Surrogate-model predictions

2H-WSe2 [P63/mmc], Fe on W's site next to Mg on W's site by ML-DFT-HSE06 → binding energy (positive if they attract) (Fe_W(0) + Mg_W(-1) → Fe_W–Mg_W(-1)) 0.33 eV
MgO [Fm-3m], Be–Re complex ($\mathrm{Be_{i}}$–$\mathrm{Re_{Mg}}$) by ML-DFT-HSE06 → binding energy (positive if they attract) (Re_Mg(+3) + Be_i(+2) → Re_Mg–Be_i(+5)) -2.25 eV
AlAs [F-43m], diffusion of As-site C via As vacancies, zinc-blende, +2 charge state by ML-estimated DFT-HSE06 → migration barrier 2.69 eV
wurtzite AlN, Cr–C complex ($\mathrm{Cr_{i}}$–$\mathrm{C_{N}}$) by surrogate DFT-HSE06 → binding energy (positive if they attract) (between neutral defects) 3.54 eV